Properties predicted by machine learning for real and hypothetical materials (not calculations):

[ML-r2SCAN meta-GGA] Ba2CuP2 (#12): Drude plasma frequency = 0.29 eV
[ML-r2SCAN+rVV10 on a learned potential's paths] BaBiBS4 (#12), Ba vacancy (Vac_Ba) diffusion, ion charge: 2, path: the easiest: diffusion energy barrier = 1.02 eV
[ML-r2SCAN+U] Mn2GaMoO6 (#146): average electron effective mass = 3.8 m_0
[ML-r2SCAN with HSE06 band edges] MnP2S6 (#5), C_P (remark: further charges may be stable): (0/−) acceptor level above the valence band = 0.65 eV
[ML-r2SCAN meta-GGA] IrSi on a H-terminated diamond(110) substrate: interface energy per unit area = 1.01 J/m^2
[ML-r2SCAN+rVV10 with HSE06 band edges] Fm-3m TiN(100) on F-43m AlAs(110) (remark: this method failed a lab check): Schottky barrier height for electrons = 0.95 eV
[ML-r2SCAN+rVV10] GaTe monolayer on an Ir(111) electrode: work of separation without relaxation = 1.23 J/m^2
[ML-HSE06 hybrid DFT] BaCu4FeO(AsO4)4 (P4212): high-frequency dielectric constant ε_∞ = 3.52
[ML-r2SCAN meta-GGA] Zr2AlMoSi2 (001) (#115): work function Φ = 3.38 eV
[ML-HSE06 hybrid DFT] CsCuZnSiTe4 (P23), Cu on Zn's site (remark: further charges may be stable): (0/−) acceptor level above the valence band = 0.33 eV
[ML-r2SCAN meta-GGA] Cr in the Cu matrix (T = 400 K): free energy change per solute atom on segregation from the bulk to grain boundaries = -0.32 eV
[ML-r2SCAN+rVV10 with HSE06 band edges] P63/mmc Er(10-10) contact to P21/m HfS3(001) (remark: this method failed a lab check; 4f levels left out): Schottky barrier height for electrons = -0.04 eV
[ML-r2SCAN+rVV10] amorphous Si42P37Pb21 oxide (remark: a learned potential made the glass): ΔE_f = -2.48 eV per atom
[ML-r2SCAN with HSE06 band edges] ErSi on SiGe(110) (remark: this method failed a lab check; 4f levels left out): Schottky barrier height for electrons = 0.68 eV
[ML-r2SCAN meta-GGA] AgScHfS4 (#74): formation energy from the elements = -1.63 eV per atom
[ML-r2SCAN meta-GGA] YMg3Rh (#63) (remark: without LO-TO splitting): top zone-centre optical mode = 285 cm^-1
[ML-HSE06 hybrid DFT] Ca2PbSe3 (011) (#71), from the bulk band edges: E_vac − E_VBM = 4.86 eV
[ML-r2SCAN with HSE06's shift] amorphous Si26.1Ba10.8B4.6O36.3N22.3 (remark: a learned potential made the glass; this method failed a lab check): predicted Tauc gap = 4.87 eV
[ML-r2SCAN+rVV10] amorphous B15.2Hf13.7Ge8.1O56.1N6.9 (remark: a learned potential made the glass): ΔE_f = -2.59 eV per atom
[ML-r2SCAN with HSE06's shift] amorphous Hf26Ge5.3Zr4.3O50.9N13.5 (remark: a learned potential made the glass; this method failed a lab check): predicted Tauc gap = 3.89 eV
[ML-HSE06 with spin–orbit coupling] junction between Al0.875In0.125As and GaP on a (001) GaAs substrate (remark: this method failed a lab check): band offset VBM(In0.125Al0.875As) − VBM(GaP) = -0.15 eV
[an ML model of a dielectric-dependent hybrid with spin–orbit coupling] junction between β-Ga1.25Al0.75O3 and β-In0.25Al0.75GaO3 on a (010) β-Al0.25In0.25Ga1.5O3 substrate (remark: this method failed a lab check): band offset CBM(β-Al0.75In0.25GaO3) − CBM(β-Al0.75Ga1.25O3) = -0.22 eV
[ML-r2SCAN meta-GGA] NaBrO2F2 (Cmcm), at 300 K: isotope-pure lattice thermal conductivity (LTC) = 1.38 W/m-K
[ML-r2SCAN meta-GGA] CrReSi4 (001) (#12): surface energy = 2.05 J/m^2